compound & functional & remark & density ρ [g cm⁻³] \\
\hline
a-B$_{0.42}$As$_{0.29}$S$_{0.29}$ & ML-r2SCAN+rVV10 & a learned potential made the glass & 3.56 \\
a-Zr$_{0.57}$Lu$_{0.34}$P$_{0.09}$O$_x$ & ML-r2SCAN+rVV10 & a learned potential made the glass & 6.45 \\
amorphous Sn45As32Zr23 oxide & ML-r2SCAN+rVV10 & a learned potential made the glass & 5.49 \\
amorphous zirconium strontium silicon oxynitride (Zr$_{0.53}$Sr$_{0.28}$Si$_{0.19}$O$_{0.738}$N$_{0.655}$) & ML-r2SCAN+rVV10 & a learned potential made the glass & 4.73 \\
amorphous gallium indium zinc oxide (In/(Ga+In+Zn) = 0.35, Zn/(Ga+In+Zn) = 0.29) & ML-r2SCAN+rVV10 & a learned potential made the glass & 5.96 \\
Fe$_{0.83}$B$_{0.09}$Si$_{0.08}$ metallic glass & ML-DFT-r2SCAN & a learned potential made the glass & 7.25 \\
a-Si$_{0.83}$Ca$_{0.17}$O$_x$ & ML-r2SCAN+rVV10 & a learned potential made the glass & 2.41 \\
a-Se$_{0.48}$Ge$_{0.2}$Te$_{0.18}$In$_{0.14}$ & ML-r2SCAN+rVV10 & a learned potential made the glass & 4.98 \\